ML estimates for possibly hypothetical materials:

Calculations on Ca (001)/TiSi (210) with ML-r2SCAN+rVV10 (remark: this method failed a lab check) yield an ideal work of separation (W_sep) of 1.62 J m-2.
Calculations on an isolated Cu solute atom in bcc tantalum metal with ML-DFT-r2SCAN yield a solution enthalpy referenced to the pure solute element of 0.69 eV.
Calculations on Zr36TaO36 (Cm) with ML-DFT-PBEsol yield a bulk modulus B of 215 GPa.
With ML-DFT-HSE06, we obtain for HfSn(PO4)2 (C2/m) a clamped-ion dielectric permittivity ε(∞) of 3.27.
With ML-r2SCAN+rVV10, we obtain for Al0.47Si0.29La0.24O1.645 glass (remark: a learned potential made the glass) a density of 3.83 g cm⁻³.
With ML-DFT-PBEsol, we obtain for KIrAs2Sn (I4mm) a heat of formation of -0.30 eV per atom.
Calculations on bilayer Bi2S2Se with ML-r2SCAN+rVV10 (remark: this method failed a lab check) yield an interfacial work of separation of 0.280 J m-2.
With ML-r2SCAN+rVV10, we obtain for Cd2HgSb2Se5 (Cmce) a hole mass of 0.67 mₑ.
With ML-r2SCAN with HSE06 band edges, we obtain for AlN (10-10) covered by Fe5Si3 (remark: this method failed a lab check) a Schottky barrier height for electrons of 2.58 eV.
With ML-DFT-r2SCAN, we obtain for Rh4AuRu5 (P4/mmm) a heat of formation of 0.08 eV per atom.
Calculations on a Cl_O center in strontium molybdate (I41/a) with ML-r2SCAN with HSE06 band edges (remark: further charges may be stable) yield a transition level ε(+1/0) measured from the VBM of 3.49 eV.
With ML-DFT-r2SCAN, we obtain for the (120) surface of C9H9N3O2 (P-1) (from the bulk band edges) a VBM depth below vacuum of 5.61 eV.
Calculations on SiZrYOxNy glass (Si:Zr:Y = 43:33:24, O:N = 79:21) with ML-r2SCAN with HSE06's shift (remark: a learned potential made the glass; this method failed a lab check) yield a predicted Tauc gap of 4.18 eV.
Calculations on a Cl_O center in Al2MoO6 (I41/amd) with ML-r2SCAN with HSE06 band edges (remark: further charges may be stable) yield a transition level ε(+1/0) measured from the VBM of 2.51 eV.
With ML-DFT-r2SCAN, we obtain for Rh3Zn2In (P4/mmm) a free-carrier plasma frequency of 5.80 eV.
With ML-r2SCAN with HSE06 band edges, we obtain for Bi on Si's site in Al4SiC4 (P63mc) (remark: further charges may be stable) a transition level ε(+1/0) measured from the VBM of 1.49 eV.
With ML-r2SCAN+rVV10 with HSE06 band edges, we obtain for face-centered cubic Au (111) on orthorhombic Ag2SeO4 (111) (remark: this method failed a lab check) a Schottky barrier height for electrons of 0.83 eV.
With ML-DFT-r2SCAN, we obtain for U2Ga7Cu2Sn3Ge2 (I4/mmm) a ρ(300 K) of 51 μΩ·cm.
Calculations on hexagonal Hf (10-10) on tetragonal BaTiO3 (100) with ML-r2SCAN+rVV10 with HSE06 band edges (remark: this method failed a lab check) yield a Schottky barrier height for electrons of 0.08 eV.
With ML-DFT-r2SCAN, we obtain for TaTe6Ga3Zn2 (Immm) a heat of formation of -0.30 eV per atom.
Calculations on a Mg_Se center in ordered Mg0.6Hg0.4Se (I-4m2) (at the chemical potential limit most favorable to the defect) with ML-r2SCAN+rVV10 with HSE06 band edges (remark: further charges may be stable) yield a ΔHf (EF = E_VBM + Eg/2) of 1.99 eV.
With ML-r2SCAN+U on a learned potential's paths, we obtain for V_O migration in CaCrMoO4 (P21/c) (ion charge: -2, path: the easiest) a migration barrier Em of 1.18 eV.
Calculations on CaPtIr2O6(010) (Cmmm) with ML-RPBE yield a RPBE ΔE_ads(*N) of 1.55 eV.
With ML-r2SCAN+rVV10, we obtain for CoTh2N3 (Immm) a heat of formation of -1.49 eV per atom.
Calculations on BaAsO3F(10-1) (P21/c) with ML-DFT-r2SCAN yield a γ_surf of 0.40 J m-2.
With ML-DFT-r2SCAN, we obtain for K3NaTaAg6F15 (P63) (remark: without LO-TO splitting) a top zone-centre optical mode of 563 1/cm.
With ML-r2SCAN+rVV10, we obtain for AgSeH2Cl8 (P-1) a conduction-band effective mass of 8.0 mₑ.
Calculations on the interface of InAs with GaP0.0625Sb0.9375 grown on InAs0.6875P0.3125(001) with ML-HSE06 + spin-orbit coupling (remark: this method failed a lab check) yield a conduction band step from the first layer to the second layer of 0.91 eV.
With ML-DFT-r2SCAN, we obtain for GaN (000-1) covered by NbC an interface energy of -0.31 J m-2.
Calculations on Cs2Ba2NpO6 (C2/m) with ML-DFT-r2SCAN yield a heat of formation of -2.73 eV per atom.
With ML-DFT-r2SCAN, we obtain for a neutral V_Ge center in Sc6Ge5 (Ibam) (Ge-rich chemical potentials) an E_form of 1.92 eV.
Calculations on the 413 MAX phase AlTi4N3 (0001)/tetragonal Sr2TiO4 (001) interface with ML-r2SCAN+rVV10 (remark: this method failed a lab check) yield a separation work of 1.67 J m-2.